According to ML-DFT-LDA, AuScSi2N2 (P6_3/mmc, No. 194) has a shear modulus μ of 78 GPa.
At the ML-r2SCAN meta-GGA level, Al<sub>6</sub>Co<sub>2</sub>Hf<sub>5</sub> (P3m1) shows a shear modulus μ of 88 GPa.
At the ML-r2SCAN meta-GGA level, BaCa2LaCo (P4/mmm) shows a shear modulus μ of 15 GPa.
At the ML-r2SCAN meta-GGA level, As<sub>3</sub>Sc<sub>2</sub>Zr (P4/nmm) shows a shear modulus μ of 66 GPa.